formula & space group & system & method & remark & result \\
\hline
TaN(10$\bar{1}$1) [P$\bar{6}$m2]/monoclinic Ag$_{2}$SiS$_{3}$(001) interface & - & - & ML-r2SCAN+rVV10 with HSE06 band edges & this method failed a lab check & hole barrier 1.70 eV \\
orthorhombic ScNbNi$_{2}$Sn$_{2}$ & Pmn2$_{1}$, #31 & - & ML-DFT (r2SCAN) & - & r2SCAN gap without the coupling 0.44 eV \\
tetragonal Tm$_{2}$Al$_{4}$Cu$_{3}$IrAu$_{2}$ & P4/mmm, #123 & - & ML-DFT (r2SCAN) & - & reflectance (dip in reflectance) 40.4 % \\
orthorhombic Rh$_{5}$In$_{6}$ & Immm, #71 & - & ML-DFT (r2SCAN) & - & elastic constant (C33) 219 GPa \\
orthorhombic YCa$_{2}$Ga$_{2}$Si$_{2}$ & Immm, #71 & - & ML-DFT (r2SCAN) & - & rms Fermi velocity 5.13 ×10⁵ m/s \\
SrBa2WN4 & Pmn21 & - & ML-DFT (r2SCAN) & - & vibrational free energy (50 K) 52.9 meV/atom \\
triclinic LiGdHg$_{10}$Se$_{4}$S$_{8}$ & P1, #1 & - & ML-r2SCAN+rVV10 & - & lead of parallel spins over the best other order -1 meV per magnetic atom \\
orthorhombic Hf$_{2}$V$_{3}$Mo$_{3}$ & Immm, #71 & - & ML-DFT (r2SCAN) & - & interband ε2 (0.75 eV) 59 \\
trigonal CdScIO$_{6}$ & P$\bar{3}$1c, #163 & for T = 300 K & ML-DFT (r2SCAN) & - & median speed (heat carriers) 2.67 km/s \\
hexagonal SrCrMnP$_{2}$ & P$\bar{6}$m2, #187 & - & ML-DFT (r2SCAN) & - & largest spin moment within a sphere 3.49 μB \\
triclinic C$_{21}$H$_{17}$BrFN$_{3}$O$_{2}$ & P1, #1 & - & ML-r2SCAN+SOC & - & conduction spin splitting 0.0 meV \\
tetragonal CePuO$_{2}$S & I4mm, #107 & - & ML-r2SCAN shifted to the HSE06 gap & - & refractive index at 589 nm (across c) 2.57 \\